WMoS4 (Amm2), Ta_Mo by ML-r2SCAN+rVV10 with HSE06 band edges (remark: further charges may be stable) => (0/-) level relative to the valence band maximum 0.08 eV